According to ML-r2SCAN with HSE06 band edges, a H interstitial (H<sub>i</sub>) in Lu<sub>2</sub>ZrO<sub>5</sub> [Cmcm, no. 63] (in the growth limit that most favours this defect) (remark: further charges may be stable) has a formation energy with Fermi level in mid gap of 0.81 eV.

At the ML-r2SCAN+rVV10 level, melt-quenched amorphous zinc gallium tungsten oxide (Ga/(Zn+Ga+W) = 0.27, W/(Zn+Ga+W) = 0.23) (remark: a learned potential made the glass) shows a formation energy of -1.91 eV/atom.

At the ML-HSE06 with spin–orbit coupling level, the In<sub>0.125</sub>Ga<sub>0.875</sub>As<sub>0.0625</sub>Sb<sub>0.9375</sub>/In<sub>0.125</sub>Al<sub>0.0625</sub>Ga<sub>0.8125</sub>Sb heterojunction, (001) orientation, at the in-plane lattice constant of In<sub>0.8125</sub>Al<sub>0.1875</sub>Sb (remark: this method failed a lab check) shows an electron barrier from the first layer into the second of 0.15 eV.

At the ML-r²SCAN level, crystalline Cr3OsN4 on amorphous Al2O3 with 4.5 O/nm² between them (remark: a learned potential made the glass; this method failed a lab check) shows an effective work function of 5.39 eV.

At the ML-r2SCAN+rVV10 level, Al<sub>2</sub>Sn<sub>2</sub>O<sub>5</sub>(OK)<sub>4</sub> [P1, no. 1] shows a static dielectric constant of 7.5.

According to ML-r2SCAN+rVV10, the tetragonal LaCuOS(001)/rhombohedral LaAlO<sub>3</sub>(01-12) interface (remark: this method failed a lab check) has a work of separation of 1.57 J/m².

According to ML-r²SCAN, a SrAs<sub>3</sub>(11-2) slab [C2/m, no. 12] has a work function of 3.99 eV.

At the ML-HSE06 level, a Bi<sub>2</sub>CoF<sub>12</sub>(001) slab [P-1, no. 2] (from the bulk band edges) shows an ionization potential of 10.93 eV.

According to ML-r2SCAN+U, Ba2MgNbO6 [Fm-3m] has a shear modulus of 70 GPa.

According to ML-r²SCAN, amorphous SiO2/HfO2 with an oxide layer of 50% Sr and 50% Bi (remark: a learned potential made the glass; this method failed a lab check; the HfO2 is largely crystalline) has a threshold shift of -1.033 V.

At the ML model of a dielectric-dependent hybrid with spin–orbit coupling level, the BaGeO<sub>3</sub>/Na<sub>x</sub>Ag<sub>1−x</sub>SbO<sub>3</sub> (x = 0.5) heterojunction, (001) orientation, at the in-plane lattice constant of AgTaO<sub>3</sub> (remark: this method failed a lab check) shows an electron barrier from the first layer into the second of 0.06 eV.

At the ML model of a dielectric-dependent hybrid with spin–orbit coupling level, the Ca<sub>x</sub>Pb<sub>1−x</sub>HfO<sub>3</sub> (x = 0.5)/Sr<sub>x</sub>Pb<sub>1−x</sub>SnO<sub>3</sub> (x = 0.5) heterojunction, (001) orientation, at the in-plane lattice constant of SrTiO<sub>3</sub> (remark: this method failed a lab check) shows an electron barrier from the first layer into the second of -1.52 eV.